Estimated by a model fitted to DFT

{"compound": "zircon-type HfSiO4", "system": "Sc_Hf–V_Si center", "method": "ML-predicted hybrid DFT (HSE06)", "binding energy Eb for (Sc_Hf-V_Si) (q = -2) formed from Sc_Hf (q = -1) + V_Si (q = -1) (positive = bound) [eV]": -0.1}
{"compound": "monoclinic ZrO2", "system": "Ge_Zr–Si_Zr center", "method": "ML-hybrid DFT (HSE06)", "remark": "shallow levels aren't counted", "charge-state transition level (0/2-) under the CBM [eV]": 1.48}
{"compound": "rhombohedral LaAlO3", "space_group": "R-3c", "system": "Ga on Al's site next to interstitial Be", "method": "estimated hybrid DFT (HSE06)", "remark": "shallow levels aren't counted", "charge-state transition level (2+/0) referenced to the VBM [eV]": 4.64}
{"compound": "monoclinic InGaZnO4", "space_group": "No. 10", "system": "Sb_In–Zn_Ga center, modeled as an ordered alloy", "method": "surrogate hybrid DFT (HSE06)", "binding energy Eb for Fermi energy at the valence band edge (positive = bound) [eV]": 0.04}
{"compound": "zincblende GaP", "space_group": "No. 216", "system": "interstitial cadmium diffusion, 2+ charge state", "method": "ML-predicted DFT (r2SCAN)", "migration barrier [eV]": 0.65}
{"compound": "ZnTe", "space_group": "F-43m", "system": "O migration by the vacancy mechanism, zinc-blende, on Te's site, paired with a vacancy of Te, charge -2", "method": "estimated DFT (r2SCAN)", "migration barrier [eV]": 2.08}
{"compound": "zincite (ZnO)", "system": "Y_Zn–Zn_i center", "method": "surrogate hybrid DFT (HSE06)", "remark": "shallow levels aren't counted", "charge-state transition level (3+/2+) referenced to the VBM [eV]": 2.2}
{"compound": "BeO", "space_group": "P63mc", "system": "La migration by the interstitial mechanism, wurtzite, charge +3", "method": "ML-predicted DFT (r2SCAN)", "migration barrier [eV]": 2.79}
{"compound": "monoclinic Ga2O3", "system": "Lu_Ga–Si_O center", "method": "estimated hybrid DFT (HSE06)", "binding energy Eb for (Lu_Ga-Si_O) (q = +1) formed from Lu_Ga (q = 0) + Si_O (q = +1) (positive = bound) [eV]": 0.2}
{"compound": "CdTe", "space_group": "F-43m", "system": "Zr migration by the vacancy mechanism, zinc-blende, on Cd's site, paired with a vacancy of Cd, charge 0", "method": "ML-predicted hybrid DFT (HSE06)", "migration barrier [eV]": 1.32}
{"compound": "h-BN", "system": "Na_B–Si_B center", "method": "ML-predicted hybrid DFT (HSE06)", "binding energy Eb for Fermi energy at the conduction band edge (positive = bound) [eV]": -0.03}
{"compound": "c-Si", "system": "Ag_Si–Na_i center", "method": "ML-predicted hybrid DFT (HSE06)", "binding energy Eb for neutral defects (positive = bound) [eV]": 1.14}
{"compound": "monoclinic HfO2", "system": "V_Hf–Ni_i center", "method": "ML-predicted hybrid DFT (HSE06)", "binding energy Eb for neutral defects (positive = bound) [eV]": 5.69}
{"compound": "α-Ge", "system": "Au_Ge–Li_i center", "method": "ML-hybrid DFT (HSE06)", "remark": "shallow levels aren't counted", "charge-state transition level (-/2-) referenced to the VBM [eV]": 0.73}
{"compound": "cubic BAs", "space_group": "F-43m", "system": "Fe on B's site next to Zr on B's site", "method": "surrogate hybrid DFT (HSE06)", "binding energy Eb for Fermi energy at the conduction band edge (positive = bound) [eV]": 0.55}
{"compound": "monoclinic HfZrO4", "space_group": "No. 7", "system": "In_Hf–O_Zr center, modeled as an ordered alloy", "method": "estimated hybrid DFT (HSE06)", "remark": "shallow levels aren't counted", "charge-state transition level (3-/5-) referenced to the VBM [eV]": 4.32}
{"compound": "α-quartz SiO2", "system": "V_Si–F_i center", "method": "ML-estimated hybrid DFT (HSE06)", "binding energy Eb for (V_Si-F_i) (q = -1) formed from V_Si (q = 0) + F_i (q = -1) (positive = bound) [eV]": 1.7}
{"compound": "Al2O3", "space_group": "C2/m", "system": "Bi migration by the interstitial mechanism, θ-phase, charge +1", "method": "ML-predicted hybrid DFT (HSE06)", "migration barrier [eV]": 0.85}
{"compound": "zincblende InP", "space_group": "No. 216", "system": "Ga_In–Ni_In center", "method": "estimated hybrid DFT (HSE06)", "binding energy Eb for (Ga_In-Ni_In) (q = 0) formed from Ga_In (q = 0) + Ni_In (q = 0) (positive = bound) [eV]": 0.01}
{"compound": "tetragonal SnO", "space_group": "No. 129", "system": "interstitial arsenic diffusion, 1- charge state", "method": "ML-predicted hybrid DFT (HSE06)", "migration barrier [eV]": 0.95}
{"compound": "bixbyite In2O3", "space_group": "Ia-3", "system": "Se on O's site next to Se on O's site", "method": "surrogate hybrid DFT (HSE06)", "remark": "shallow levels aren't counted", "charge-state transition level (2+/0) referenced to the VBM [eV]": 1.62}
{"compound": "zincblende ZnSe", "space_group": "No. 216", "system": "Sr_Zn–Te_Se center", "method": "ML-estimated hybrid DFT (HSE06)", "binding energy Eb for (Sr_Zn-Te_Se) (q = +2) formed from Sr_Zn (q = 0) + Te_Se (q = +2) (positive = bound) [eV]": 0.27}
{"compound": "rutile GeO2", "system": "Ge_i–Li_i center", "method": "ML-predicted hybrid DFT (HSE06)", "binding energy Eb for (Ge_i-Li_i) (q = +1) formed from Ge_i (q = 0) + Li_i (q = +1) (positive = bound) [eV]": 0.75}
{"compound": "B1 MgO", "system": "Na_Mg–Be_i center", "method": "ML-estimated hybrid DFT (HSE06)", "binding energy Eb for (Na_Mg-Be_i) (q = -1) formed from Na_Mg (q = -1) + Be_i (q = 0) (positive = bound) [eV]": 0.22}
{"compound": "tetragonal SrTiO3", "space_group": "I4/mcm", "system": "B on Ti's site next to Li on Ti's site", "method": "estimated hybrid DFT (HSE06)", "binding energy Eb for neutral defects (positive = bound) [eV]": 1.09}
{"compound": "4H-SiC", "system": "B_C–Co_Si center", "method": "surrogate hybrid DFT (HSE06)", "remark": "shallow levels aren't counted", "charge-state transition level (0/-) under the CBM [eV]": 1.69}
{"compound": "sinoite (Si2N2O)", "system": "O_N–Sr_Si center", "method": "ML-estimated hybrid DFT (HSE06)", "binding energy Eb for neutral defects (positive = bound) [eV]": 5.57}
{"compound": "zinc-blende GaSb", "space_group": "F-43m", "system": "vacancy of Ga next to interstitial Cu", "method": "ML-predicted hybrid DFT (HSE06)", "binding energy Eb for (V_Ga-Cu_i) (q = -2) formed from V_Ga (q = -3) + Cu_i (q = +1) (positive = bound) [eV]": 1.15}
{"compound": "zincblende AlAs", "space_group": "No. 216", "system": "Cd_Al–V_As center", "method": "ML-hybrid DFT (HSE06)", "remark": "shallow levels aren't counted", "charge-state transition level (0/-) referenced to the VBM [eV]": 1.66}
{"compound": "wurtzite GaN", "system": "S_N–Be_i center", "method": "ML-predicted hybrid DFT (HSE06)", "remark": "shallow levels aren't counted", "charge-state transition level (3+/+) referenced to the VBM [eV]": 2.82}
{"compound": "beta-Si3N4", "system": "Hf_Si–P_N center", "method": "ML-hybrid DFT (HSE06)", "binding energy Eb for (Hf_Si-P_N) (q = +2) formed from Hf_Si (q = 0) + P_N (q = +2) (positive = bound) [eV]": 0.81}
{"compound": "2H-WSe2", "space_group": "No. 194", "system": "Ca_W–Ti_W center", "method": "ML-estimated hybrid DFT (HSE06)", "remark": "shallow levels aren't counted", "charge-state transition level (-/2-) referenced to the VBM [eV]": 0.82}